{"formula": "Dy4BeTe3Se8O5", "sg": "P1", "xc": "ML-r2SCANh", "remark": "without LO-TO splitting", "highest phonon wavenumber at q = 0 (without LO–TO splitting) [1/cm]": 894}
{"formula": "SrPoO3", "sg": "Pna21", "xc": "ML-r2SCAN meta-GGA", "remark": "without LO-TO splitting", "highest phonon wavenumber at q = 0 (without LO–TO splitting) [1/cm]": 637}
{"formula": "Rb2NaScCl6", "sg": "R-3m", "xc": "ML-r2SCAN+rVV10", "remark": "without LO-TO splitting", "highest phonon wavenumber at q = 0 (without LO–TO splitting) [1/cm]": 348}
{"formula": "SrPtAg", "sg": "F-43m", "xc": "ML-r2SCAN+rVV10", "remark": "without LO-TO splitting", "highest phonon wavenumber at q = 0 (without LO–TO splitting) [1/cm]": 145}
{"formula": "Cs3Pt3In5", "sg": "P-6m2", "xc": "ML-r2SCAN meta-GGA", "remark": "without LO-TO splitting", "highest phonon wavenumber at q = 0 (without LO–TO splitting) [1/cm]": 181}
{"formula": "ZrIr3", "sg": "Pm-3m", "xc": "ML-r2SCAN meta-GGA", "remark": "without LO-TO splitting", "highest phonon wavenumber at q = 0 (without LO–TO splitting) [1/cm]": 197}
{"formula": "MgCrB4", "sg": "I-4m2", "xc": "ML-r2SCAN meta-GGA", "remark": "without LO-TO splitting", "highest phonon wavenumber at q = 0 (without LO–TO splitting) [1/cm]": 983}
{"formula": "As2OS2", "sg": "C2/m", "xc": "ML-r2SCAN+rVV10", "remark": "without LO-TO splitting", "highest phonon wavenumber at q = 0 (without LO–TO splitting) [1/cm]": 773}
{"formula": "SrSeO3·2H2O", "sg": "P21/c", "xc": "ML-r2SCAN meta-GGA", "remark": "without LO-TO splitting", "highest phonon wavenumber at q = 0 (without LO–TO splitting) [1/cm]": 3627}
{"formula": "B2MoWO9", "sg": "P2/c", "xc": "ML-r2SCAN meta-GGA", "remark": "without LO-TO splitting", "highest phonon wavenumber at q = 0 (without LO–TO splitting) [1/cm]": 1332}
{"formula": "Sr2AlSbO6", "sg": "P21/c", "xc": "ML-r2SCAN meta-GGA", "remark": "without LO-TO splitting", "highest phonon wavenumber at q = 0 (without LO–TO splitting) [1/cm]": 810}
{"formula": "Ba2AlO3F", "sg": "P4/nmm", "xc": "ML-r2SCAN meta-GGA", "remark": "without LO-TO splitting", "highest phonon wavenumber at q = 0 (without LO–TO splitting) [1/cm]": 627}